formula; space group; method; absorption cross section per unit volume of a small sphere in water from 700 to 1350 nm [μm²/μm³]
Ca2Mg3Cu2Co; Cm; ML-r2SCAN; 4.81
YbPtInGa; Cmc21; ML-r2SCAN; 5.91
YZr4N6; Pmn21; ML-r2SCAN; 11.7
ScSbSe2; P-1; ML-r2SCAN+rVV10; 5.17
CrIn3GeMo; P6/mmm; ML-r2SCAN; 4.40
Ca2Pd5In5; Pmmm; ML-r2SCAN; 4.77
Ti4FeCo5P5; P-31m; ML-r2SCAN; 3.99
La2Pd6Ge; P-3m1; ML-r2SCAN; 6.42
IrPt3Au; C2/m; ML-r2SCAN; 2.07
Sr8YHf3Ru8; R-3; ML-r2SCAN; 6.69
Sc8C2Ru3; C2/m; ML-r2SCAN; 5.21
Zr3Sb; Pm-3m; ML-r2SCAN+rVV10; 4.99
Hf3Ir2Zn3; P-62m; ML-r2SCAN; 4.41
V8SiIr11Ru2; P2221; ML-r2SCAN; 2.93
Pd3Au2O; Immm; ML-r2SCAN; 5.52
LaAu2Zn3; P6/mmm; ML-r2SCAN; 4.68
SePdAuMg; F-43m; ML-r2SCAN; 8.8
Ca2Au4SnSb3; P-4m2; ML-r2SCAN; 6.71
Mn (manganese metal); P6/mmm; ML-r2SCAN; 6.14
Y2RhPt3In2; P3m1; ML-r2SCAN; 5.33
Li8Ti3Mn2Nb3Fe8; P3m1; ML-r2SCAN; 4.64
La4RhAl12; Im-3m; ML-r2SCAN; 4.49
Ca2Ge; I4/mcm; ML-r2SCAN; 2.26
Th3Mg2Sc6In2Sb; P2; ML-r2SCAN; 4.71